rhombohedral CaMg₂Ni₉ in R3̄m, no. 166, (011̄2) surface
functional: ML-DFT (r2SCAN)
average surface stress (f_xx + f_yy)/2 (positive in tension): 1.27 N/m

cubic O₄YZn₂ in Fd3̄m, no. 227, (100) surface
functional: ML-DFT (r2SCAN)
average surface stress (f_xx + f_yy)/2 (positive in tension): 0.56 N/m

monoclinic Ag₃S₃Te in P2₁/m, no. 11, (100) surface
functional: ML-r²SCAN+rVV10
average surface stress (f_xx + f_yy)/2 (positive in tension): 0.22 N/m

hexagonal As₂PtSc₂ in P6₃/mmc, no. 194, (101̄4) surface
functional: ML-DFT (r2SCAN)
average surface stress (f_xx + f_yy)/2 (positive in tension): 1.41 N/m

PuWCr4 in Pbam, (101) surface
functional: ML-DFT (r2SCAN)
average surface stress (f_xx + f_yy)/2 (positive in tension): 1.49 N/m

tetragonal La₂MoO₆ in I4₁/acd, no. 142, (112) surface
functional: ML-DFT (r2SCAN)
average surface stress (f_xx + f_yy)/2 (positive in tension): 0.90 N/m

orthorhombic B₂O₄Sr in Pbcn, no. 60, (001) surface
functional: ML-DFT (r2SCAN)
average surface stress (f_xx + f_yy)/2 (positive in tension): 0.44 N/m

Ag2GeF8 in C2/m, (110) surface
functional: ML-DFT (r2SCAN)
average surface stress (f_xx + f_yy)/2 (positive in tension): 0.62 N/m

tetragonal As₂CuGa₃Se₂ in P4̄m2, no. 115, (114) surface
functional: ML-DFT (r2SCAN)
average surface stress (f_xx + f_yy)/2 (positive in tension): 0.50 N/m

orthorhombic CuMgSi₂ in Cmcm, no. 63, (010) surface
functional: ML-DFT (r2SCAN)
average surface stress (f_xx + f_yy)/2 (positive in tension): 0.68 N/m

Ta2Si in P63/mmc, (10-10) surface
functional: ML-DFT (r2SCAN)
average surface stress (f_xx + f_yy)/2 (positive in tension): 3.04 N/m

monoclinic Ca₉Cu₂SSb₄Se₂ in C2, no. 5, (301̄) surface
functional: ML-r²SCAN+rVV10
average surface stress (f_xx + f_yy)/2 (positive in tension): 0.54 N/m

Pt2Se3 in R-3m, (10-11) surface
functional: ML-r²SCAN+rVV10
average surface stress (f_xx + f_yy)/2 (positive in tension): 0.52 N/m

tetragonal GeTi₂Zr in I4̄, no. 82, (101) surface
functional: ML-DFT (r2SCAN)
average surface stress (f_xx + f_yy)/2 (positive in tension): 1.34 N/m

Sr3Ta2O2(VO4)4 in P-1, (001) surface
functional: ML-DFT (r2SCAN)
average surface stress (f_xx + f_yy)/2 (positive in tension): 0.47 N/m

ScMnO(PO4) in P21/c, (10-1) surface
functional: ML-r²SCAN+U
average surface stress (f_xx + f_yy)/2 (positive in tension): 1.39 N/m

HoRh2Ge2 in I4/mmm, (103) surface
functional: ML-DFT (r2SCAN)
average surface stress (f_xx + f_yy)/2 (positive in tension): 0.17 N/m

rhombohedral CrFe₅W₄ in R3̄m, no. 166, (101̄10) surface
functional: ML-DFT (r2SCAN)
average surface stress (f_xx + f_yy)/2 (positive in tension): 2.40 N/m

monoclinic GeO₁₆Ti₇ in Cm, no. 8, (001) surface
functional: ML-DFT (r2SCAN)
average surface stress (f_xx + f_yy)/2 (positive in tension): 2.01 N/m

orthorhombic Fe₂Ni₃Si₃ in Cmcm, no. 63, (010) surface
functional: ML-DFT (r2SCAN)
average surface stress (f_xx + f_yy)/2 (positive in tension): 2.14 N/m

tetragonal LiZr in P4/nmm, no. 129, (001) surface
functional: ML-DFT (r2SCAN)
average surface stress (f_xx + f_yy)/2 (positive in tension): 0.80 N/m

tetragonal MgRu₂Zn in P4mm, no. 99, (112) surface
functional: ML-DFT (r2SCAN)
average surface stress (f_xx + f_yy)/2 (positive in tension): 1.85 N/m

tetragonal GeS₂ in P4₂/mnm, no. 136, (110) surface
functional: ML-DFT (r2SCAN)
average surface stress (f_xx + f_yy)/2 (positive in tension): 0.62 N/m

orthorhombic CoGe in Pnma, no. 62, (210) surface
functional: ML-DFT (r2SCAN)
average surface stress (f_xx + f_yy)/2 (positive in tension): 0.91 N/m